ML estimates for known or invented materials (not simulated directly)

When the (1 0 5) surface plane of Li14O14Pb3Rb2 [Immm] (from the bulk band edges) is calculated with ML-HSE06, the ionisation energy is 5.79 eV. We ran ML-r2SCAN+rVV10 on Ag2Cl12F2Pb3Sb2Se2 [P21] and found that its conduction-band effective mass is 1.60 mₑ. When a-HfAlSiOxNy (Hf:Al:Si = 81:13:6, O:N = 41:59) is calculated with ML-r2SCAN with HSE06's shift (remark: a learned potential made the glass; this method failed a lab check), the predicted Tauc-plot optical bandgap is 3.24 eV. When Pt and Ba on each other's sites in BaPtZn [P-6m2] (charge: 0) is calculated with ML-r2SCAN, the total energy change on exchanging the positions of two nearby atoms is 5.32 eV. We ran ML-r2SCAN+rVV10 on WSSe monolayer (S side down) contacted by PtTe and found that its unrelaxed work of separation W_sep is 0.33 J/m². When amorphous Hf69Al16La15 oxide is calculated with ML-r2SCAN+rVV10 (remark: a learned potential made the glass), the elastic modulus (E) is 134 GPa. We ran ML-r2SCAN on P and Ta on each other's sites in LaTa6Si3P [Cmmm] (charge: 0) and found that its total energy change on exchanging the positions of two nearby atoms is 3.69 eV. When AlNb2Pd [P21/m] is calculated with ML-r2SCAN, the free-carrier plasma frequency is 4.34 eV. When the (1 0 1) surface plane of ordered Zr0.5Ti0.5O2 [C2/m] is calculated with ML-r2SCAN, the ionisation energy is 7.05 eV. We ran ML-r2SCAN on Cu6NbO8V [P-4m2] (temperature: 300 K) and found that its κ_lat without phonon-isotope scattering is 1.41 W/m-K. We ran ML-r2SCAN with HSE06 band edges on a film of La3Sn7 on AlGaN2 (000-1) (remark: this method failed a lab check) and found that its n-SBH is 2.39 eV. We ran ML-r2SCAN on the (1 0 0) surface plane of tin(II) sulfide [Pnma] and found that its Cl adsorption energy (r2SCAN) is 0.23 eV. We ran ML-r2SCAN on the (0 1 0) surface plane of MgS4ScZr [Imma] and found that its work function is 3.92 eV. We ran ML-r2SCAN on the neutral V_Co defect in BaCo4Sn6 [I4/mcm] (in the cobalt-rich limit) and found that its energy of formation is 0.11 eV. When lanthanum titanium trioxide [Pm-3m] is calculated with ML-r2SCAN+rVV10, the shear modulus μ is 93 GPa. When CrPt15Sn4 [P4/mmm] is calculated with ML-r2SCAN, the predicted electronic band gap is 0.00 eV. We ran ML-r2SCAN on amorphous Si53Y47 oxynitride with 37% N (remark: a learned potential made the glass) and found that its formation energy E_f is -2.61 eV atom⁻¹. When the (1 2 0) surface plane of AgNi2S4Sb [Pmn21] is calculated with ML-r2SCAN, the work function is 5.28 eV. We ran ML-r2SCAN+D3 on a-As49Se41Si10 (remark: a learned potential made the glass) and found that its formation energy E_f is -0.07 eV atom⁻¹. When the (0001) surface plane of Ir9ScSn4 [P63/mmc] is calculated with ML-r2SCAN, the H adsorption energy (r2SCAN) is -0.83 eV. When RhSeBr [R3m] (at 300 K) is calculated with ML-r2SCAN, the κ_lat without phonon-isotope scattering is 17.1 W/m-K. We ran an ML model of a dielectric-dependent hybrid + SOC on BaSnO3/Ba0.5Ca0.5Zr0.25Hf0.75O3 grown on NdScO3(001) (remark: this method failed a lab check) and found that its conduction band step from BaSnO3 to Ba0.5Ca0.5Zr0.25Hf0.75O3 is 2.54 eV. When SnOS [P21/c] is calculated with ML-r2SCAN+rVV10, the predicted electronic band gap is 1.51 eV. We ran ML-r2SCAN on the (2 0 -1) surface plane of Na2O8Si3Zn [P21] and found that its γ_surf is 0.96 J/m². When the N_S defect in Cu2Ga2S3Te [C2] is calculated with ML-DD-RSH-CAM (remark: further charges may be stable), the (0/-) defect level above the top of the valence band is 0.62 eV. We ran ML-r2SCAN+rVV10 on Nb (110) on a NaH (100) substrate (remark: this method failed a lab check) and found that its work of separation per unit area is 0.89 J/m². We ran ML-r2SCAN on Li4O14Si3Ti3 [P21/m] (temperature: 300 K) and found that its κ_lat without phonon-isotope scattering is 4.0 W/m-K. When Os4Pd33Ta63 metallic glass is calculated with ML-r2SCAN (remark: a learned potential made the glass), the density is 15.05 g/cm^3. When Ge3K3Si2 [R-3m] is calculated with ML-PBEsol, the shear modulus μ is 18.3 GPa. We ran ML-r2SCAN on a film of Na on InGaAs2 (110) and found that its interfacial energy per unit area (γ_int) is -0.88 J/m². When the (31-40) surface plane of CoPZr [P-62m] is calculated with ML-PBEsol, the γ_surf is 2.20 J/m². When the (010) surface of ZrMoO4 [P2/c] is calculated with ML-r2SCAN+U, the ionisation energy is 5.52 eV.